Estimates, from a fitted model

# ML-estimated volume per atom [Å³]; ML-estimated melting point T_m [K]; ML-estimated modulus of compression [GPa]
MnSr<sub>2</sub>Ge<sub>2</sub>S<sub>7</sub> is 24.4 1242 43
LiSbS<sub>16</sub>F<sub>6</sub> is 21.9 461 13
HgZnPHO<sub>5</sub> is 11.38 969 78
La2Te2Mo2O15 is 14.51 1368 62
Yb<sub>13</sub>Ag<sub>6</sub>B<sub>6</sub>Ir<sub>9</sub> is 17.72 1492 130
CdRb<sub>4</sub>I<sub>6</sub> is 44.6 756 11
LuP2O is 16.66 1618 100
Bi<sub>13</sub>Co (C2/m, monoclinic) is 31.3 532 39
cobalt sesquioxide (P-3m1, trigonal) is 9.07 1733 190
KLiHPO3 is 13.31 852 30
MoYN<sub>3</sub> is 13.83 1732 90
CuSrB<sub>2</sub>O<sub>5</sub> is 11.81 1459 70
CdSe<sub>4</sub>Bi<sub>2</sub> is 27.9 1040 46
TeH<sub>6</sub>C<sub>5</sub>O<sub>6</sub> is 10.84 425 13
AlKH<sub>2</sub> is 18.71 669 17
CuP<sub>2</sub>PbS<sub>7</sub> is 21.9 905 31
K2Li2La4Nb2O13 is 14.36 1825 80
Na2Nd4N9O2 (P21/m) is 13.89 1452 90
Sr<sub>5</sub>B<sub>3</sub>S<sub>9</sub>F is 22.3 1329 46
Bi<sub>2</sub>NiCu<sub>2</sub>Se<sub>6</sub> is 22.6 864 51
CdRhSeF is 16.83 1181 80
Zn<sub>3</sub>Al<sub>8</sub>Be<sub>3</sub>Ge<sub>6</sub>O<sub>30</sub> is 11.55 1804 150
FeH<sub>5</sub>C<sub>2</sub>SI<sub>3</sub> is 19.46 526 12
Mo<sub>2</sub>LuCsO<sub>8</sub> is 18.19 1442 34